| crystal | symmetry | case | method | remark | result |
|---|---|---|---|---|---|
| TeWO6 | R3m | - | ML-r2SCAN+U | - | high-frequency relative permittivity 4.96 |
| Ti₂SnO₆ | Imma | - | ML-DFT-HSE06 | - | estimated bandgap 3.69 eV |
| Ag₂Ir₃O₉ | I23 | - | ML-DFT-PBEsol | - | electron-phonon resistivity at 300 K 112 μΩ-cm |
| ScRh3 on Si(001) | - | - | ML-DFT-r2SCAN | - | interface energy E_int -1.55 J/m^2 |
| CaHfS₃ (calcium hafnium sulfide) | Pnma | La replacing Ca | ML-DFT-HSE06 | further charges may be stable | (+1/0) thermodynamic transition level above the valence band edge 2.34 eV |
| ScIn8Ga7AgO17 | C2 | - | ML-DFT-r2SCAN | - | elastic shear modulus 33.9 GPa |
| PdAgSn₂ | P-3m1 | - | ML-DFT-r2SCAN | without LO-TO splitting | top zone-centre optical mode 180 cm-1 |
| TmIn₃(111) deposited on LiGa(110), fit 3 | - | - | ML-r2SCAN+rVV10 | this method failed a lab check | ideal work of separation (W_sep) 1.43 J/m^2 |
| ML WSe₂/Sb(0001) interface | - | - | ML-r2SCAN+rVV10 | - | unrelaxed separation energy per unit area 0.26 J/m^2 |
| a-Al₂O₃ with a crystalline V₃Pt overlayer | - | - | ML-DFT-r2SCAN | a learned potential made the glass; this method failed a lab check | effective metal work function 4.22 eV |
| GaAs/In0.1875Al0.8125As0.5625P0.4375 on GaAs(001) | - | - | ML-HSE06 with spin–orbit coupling | this method failed a lab check | Ev(GaAs) - Ev(In₀.₁₈₇₅Al₀.₈₁₂₅As₀.₅₆₂₅P₀.₄₃₇₅) 0.63 eV |
| bcc magnesium metal | - | dilute-limit Sb incorporation | ML-DFT-r2SCAN | - | impurity solution energy relative to its pure element -0.47 eV |
| bilayer Pb₃O₂S₆ | - | - | ML-r2SCAN+rVV10 | this method failed a lab check | work of adhesion (Wad) 0.385 J/m^2 |
| Cd₅SeS₄ | P3m1 | - | ML-r2SCAN+rVV10 | without LO-TO splitting | top zone-centre optical mode 305 cm-1 |
| LiTlIn3AgS6 | C2 | - | ML-r2SCAN+rVV10 | - | mh* 0.92 m0 |
| TlSc₃O₆ | Ia-3 | O diffusion via vacancies, ion charge: -2, path: the easiest | ML-HSE06 on a learned potential's paths | - | E_mig 0.83 eV |
| Ca₃Cu₂Mg₂P₄ | P-3m1 | - | ML-r2SCAN+rVV10 | - | elastic shear modulus 53 GPa |
| amorphous Zn81Ga9Sb6Si4 oxide | - | - | ML-DFT-r2SCAN | a learned potential made the glass | static dielectric constant 12.3 |
| amorphous Si58Zr28B14 oxynitride with 64% N | - | - | ML-r2SCAN with HSE06's shift | a learned potential made the glass; this method failed a lab check | estimated Eg (Tauc) 3.54 eV |
| Rb₈Au₆IO | P4₂/mcm | - | ML-DFT-r2SCAN | - | estimated bandgap 0.00 eV |
| amorphous N47Si35B18 at 1.547 g/cm³ | - | - | ML-r2SCAN+rVV10 | a learned potential made the glass | formation energy E_f -0.75 eV atom⁻¹ |
| MgSn₃P₄ | Ama2 | - | ML-DFT-r2SCAN | - | effective mass of electrons 0.33 m0 |
| Rb₃La₂AuS₄ | P2₁/m | neutral S vacancy, S-rich | ML-DFT-r2SCAN | - | defect formation energy 4.92 eV |
| PaN(110)/ZnF₂(101) stack | - | - | ML-r2SCAN+rVV10 with HSE06 band edges | this method failed a lab check | electron injection barrier 0.68 eV |
| Zr2RuTe6 | C2/m | - | ML-r2SCAN+rVV10 | - | elastic shear modulus 16.3 GPa |
| Ta₂V₃Se₂O₁₅ | P-1 | - | ML-PBEsol+U | - | low-frequency dielectric constant 17.2 |
| WRh₅Ga₆ | Immm | - | ML-DFT-r2SCAN | - | plasma frequency ωp 3.95 eV |
| CaSr(PO₄)H | C2/c | Te replacing P | ML-DFT-HSE06 | further charges may be stable | (+1/0) thermodynamic transition level above the valence band edge 3.88 eV |
| a-Al₂O₃ with a largely disordered AuHf overlayer | - | - | ML-DFT-r2SCAN | a learned potential made the glass | unrelaxed interfacial separation energy per unit area 3.37 J/m^2 |
| Sc₂Ni₅Ti | I4/mmm | - | ML-DFT-r2SCAN | - | elastic shear modulus 59 GPa |
| Ge₁₀H₆I₂ | Cc | - | ML-r2SCAN+rVV10 | - | elastic shear modulus 11.4 GPa |
| CaSnO₃ (calcium tin oxide) | Pnma | - | ML-DFT-HSE06 | - | estimated bandgap 4.18 eV |